Estimates, from a fitted model

Columns: ML-estimated heat of formation [eV/atom]; ML-estimated thermal conductivity [W/(cm K)]
Gd$_{7}$Pt$_{3}$: -0.84 0.0260
SmTeI: -1.62 0.0117
AsCa$_{4}$OSb: -1.83 0.0166
Ru$_{0.86}$Ir$_{0.14}$O$_{2}$: -1.06 0.247
Br$_{13}$Ce$_{2}$Cs$_{4}$Na$_{2}$Rb: -2.14 0.0052
Bi$_{3}$Cl$_{4}$Cs$_{2}$I$_{9}$Pt: -0.83 0.00292
GaP$_{2}$: -0.36 0.075
Dy$_{2}$FeS$_{4}$: -1.81 0.0173